Predictions of a model fitted to DFT for possibly hypothetical materials (not first-principles results):

[ML-r2SCAN] CdCaF4 (I41/amd, no. 141): bulk modulus under hydrostatic loading = 98 GPa
[ML-r2SCAN] PdRh4Ca2Sb3 (P-4m2, no. 115): total DOS at the Fermi energy calculated with SOC = 0.64 per eV per atom
[ML-r2SCAN] Sn2Y5As (I4/mcm, no. 140): bulk modulus under hydrostatic loading = 63 GPa
[ML-r²SCAN+rVV10] Fm-3m PbS(100) on top of P2/c MgWO4(110), fit 3: potential step due to the interface dipole = -0.6 eV
[ML-r²SCAN+rVV10 shifted to the HSE06 gap] LiPdCl4 (P-1): energy at which direct absorption first reaches 1 per micrometre = 1.9 eV
[ML-r2SCAN] LiRu7Au4 (P-6m2): calculated density = 14 g/cm3
[ML-r2SCAN] Cu4Ca7SrO8F8 (I4/mmm, no. 139): K/G = 2.0
[ML-r2SCAN] SnGa2Ti6 (C2/m, no. 12): product of electrical resistivity ρ and carrier mean free path λ = 24 ×10⁻¹⁶ Ω m²
[ML-r2SCAN] La2CF2 (P-3m1, no. 164): net spin moment = 0.00 μ_B/atom
[ML-r2SCAN] RhIr2TcIn (Fd-3m, no. 227): reflectance at a wavelength of 633 nm = 66 %
[ML-r2SCAN] Sc8As3PS4 (R-3m, no. 166): total DOS at the Fermi energy calculated with SOC = 0.38 per eV per atom
[ML-r²SCAN with spin–orbit coupling] SnCdAg2SeS3 (Pc, no. 7): conduction band spin-splitting energy = 0 meV
[ML-r²SCAN+rVV10] CeK2Br6 (Fm-3m, no. 225): predicted E_gap with SO coupling = 1.3 eV
[ML-r2SCAN] CoFe3La2B12 (Pmm2, no. 25): energy gain of the FM state over the most stable alternative spin configuration = -36 meV per magnetic atom
[ML-r2SCAN] Co2Si4Ge3S (P21, no. 4), (110) slab: predicted surface band gap = 0.1 eV
[ML-r²SCAN shifted to the HSE06 gap with spin–orbit coupling] Li2FrF3 (I4/mmm, no. 139): refractive index along the c axis at 589 nm = 1.5
[ML-r2SCAN] CuCo2Sc2NpC3 (P4/mmm, no. 123): unsigned degree of spin polarisation at E_F = 0 %
[ML-HSE06] Rh2KFr2I9 (P-3m1, no. 164): predicted smallest direct gap = 1.8 eV
[ML-r2SCAN] Sr6HgSnB6O18 (R-3, no. 148), temperature: 300 K: lattice contribution to the thermal conductivity = 1.4 W m-1 K-1
[ML-r2SCAN] GaSnF7 (P21/m): optical birefringence = 0.02
[ML-r²SCAN+rVV10] Ta4FeSe4 (Pbam, no. 55): maximum sphere-projected spin moment = 1.3 μ_B
[ML-r²SCAN+rVV10] La5Se8 (C2/m, no. 12): DOS at the Fermi level = 0.46 per eV per atom
[ML-r2SCAN] PdPtZnSb (F-43m): DOS at the Fermi level = 0.31 per eV per atom
[ML-r2SCAN] Sc2Au2Ag (P-1, no. 2): predicted E_gap with SO coupling = 0.0 eV